Neural-network predictions for real and hypothetical materials:

At the ML-r2SCAN level, LaAg4Zn2Al (space group R-3m) shows a minimum reflectance of the dip of 52.5 %.